Q: What does ML-r²SCAN+rVV10 give for Ti–Si–Hf–In–O glass (16.2 at.% Ti, 8.1 at.% Si, 6.8 at.% Hf, 2.7 at.% In and 66.2 at.% O) (remark: a learned potential made the glass)?
A: The density is 4.86 g/cm³.

Q: What does ML-r²SCAN+rVV10 give for Zr18.7Ti9Si5.7O66.7 glass (remark: a learned potential made the glass)?
A: The density is 4.54 g/cm³.

Q: What does ML-r²SCAN+rVV10 give for amorphous Si82Ni18 oxide (remark: a learned potential made the glass)?
A: The density is 2.49 g/cm³.

Task: estimate the ML-r²SCAN+rVV10 result for amorphous Zr27Ti26Ta24Cu23 oxide (remark: a learned potential made the glass).
Answer: density 5.95 g/cm³

Task: estimate the ML-r²SCAN+rVV10 result for ZrBiS glass (atomic ratio Zr:Bi:S = 58:20:22) (remark: a learned potential made the glass).
Answer: density 7.28 g/cm³

Task: estimate the ML-r²SCAN+rVV10 result for GeS glass (atomic ratio Ge:S = 14:86) (remark: a learned potential made the glass).
Answer: density 2.30 g/cm³

Q: What does ML-r²SCAN+rVV10 give for amorphous Na61Hf39 oxide (remark: a learned potential made the glass)?
A: The density is 5.80 g/cm³.

Q: What does ML-r²SCAN+rVV10 give for In–Mg–Sn–Ga–O glass (26.9 at.% In, 4.8 at.% Mg, 4.4 at.% Sn, 4 at.% Ga and 59.9 at.% O) (remark: a learned potential made the glass)?
A: The density is 6.41 g/cm³.

Task: estimate the ML-r²SCAN+rVV10 result for amorphous B56Ta23Y21 oxide (remark: a learned potential made the glass).
Answer: density 4.63 g/cm³

Q: What does ML-r²SCAN+rVV10 give for P–Ga–Zn–O glass (18.4 at.% P, 11.4 at.% Ga, 3.7 at.% Zn and 66.6 at.% O) (remark: a learned potential made the glass)?
A: The density is 3.27 g/cm³.

Task: estimate the ML-r²SCAN+rVV10 result for GaSbSe glass (atomic ratio Ga:Sb:Se = 7:23:70) (remark: a learned potential made the glass).
Answer: density 4.95 g/cm³

Q: What does ML-r²SCAN+rVV10 give for amorphous Ge54Zr31Ni15 oxide (remark: a learned potential made the glass)?
A: The density is 4.71 g/cm³.

Task: estimate the ML-r2SCAN result for non-crystalline CoTiB (atomic ratio Co:Ti:B = 79:4:17) (remark: a learned potential made the glass).
Answer: density 8.26 g/cm³

Q: What does ML-r²SCAN+rVV10 give for GeSbTeSe glass (atomic ratio Ge:Sb:Te:Se = 21:8:29:42) (remark: a learned potential made the glass)?
A: The density is 4.86 g/cm³.

Q: What does ML-r²SCAN+rVV10 give for P–Si–Ti–Hf–O glass (11.6 at.% P, 8.5 at.% Si, 6.3 at.% Ti, 5 at.% Hf and 68.6 at.% O) (remark: a learned potential made the glass)?
A: The density is 3.49 g/cm³.

Task: estimate the ML-r²SCAN+rVV10 result for amorphous Zr36Al33Y21Bi10 oxynitride with 25% N (remark: a learned potential made the glass).
Answer: density 5.17 g/cm³

Q: What does ML-r²SCAN+rVV10 give for GeTeSe glass (atomic ratio Ge:Te:Se = 4:66:30) (remark: a learned potential made the glass)?
A: The density is 5.34 g/cm³.

Task: estimate the ML-r²SCAN+rVV10 result for SiSbSe glass (atomic ratio Si:Sb:Se = 61:16:23) (remark: a learned potential made the glass).
Answer: density 3.73 g/cm³

Q: What does ML-r²SCAN+rVV10 give for Si–Ge–Al–B–O glass (18.7 at.% Si, 11.2 at.% Ge, 2.4 at.% Al, 1.7 at.% B and 66 at.% O) (remark: a learned potential made the glass)?
A: The density is 2.72 g/cm³.

Task: estimate the ML-r²SCAN+rVV10 result for Pb–Al–O glass (31.5 at.% Pb, 14.8 at.% Al and 53.7 at.% O) (remark: a learned potential made the glass).
Answer: density 7.04 g/cm³

Task: estimate the ML-r²SCAN+rVV10 result for amorphous Ni81Y19 oxide (remark: a learned potential made the glass).
Answer: density 5.62 g/cm³

Task: estimate the ML-r²SCAN+rVV10 result for amorphous Si67Al26Zr7 oxide (remark: a learned potential made the glass).
Answer: density 2.55 g/cm³

Q: What does ML-r2SCAN give for non-crystalline TiCoB (atomic ratio Ti:Co:B = 62:10:28) (remark: a learned potential made the glass)?
A: The density is 4.96 g/cm³.

Task: estimate the ML-r²SCAN+rVV10 result for Zn39.2Ga7.2In1.4O52.2 glass (remark: a learned potential made the glass).
Answer: density 5.50 g/cm³